Cs₄CeTe₄S₁₄ (Fmmm, no. 69) by ML-r2SCAN+rVV10 => hole mass 1.4 m_e
Li3Fe(InO3)2 (P21/c) by ML-r2SCAN+U => estimated band gap 2.7 eV
Nd₆Zn₂₃P (neodymium zinc phosphide) (Fm3̄m, no. 225), neutral Nd vacancy, neodymium chemical potential at its upper limit by ML-r²SCAN => formation energy 3.3 eV
SrLuSi4N7 (P63mc), (10-13) surface, from the bulk band edges by ML-r²SCAN => ionization potential 5.3 eV
GdSi on AlN(10-10) by ML-r2SCAN with HSE06 band edges (remark: this method failed a lab check; 4f levels left out) => electron barrier 2.5 eV
WMo3S8 (P-6m2) by ML-r2SCAN+rVV10 => mean linear thermal expansion at 300 K 7 ppm/K
AuVO3 (Pnna) by ML-r2SCAN+U => bulk modulus 29 GPa
Th2NiC2 (P-6m2) by ML-r²SCAN => resistivity at 300 K 48 μΩ cm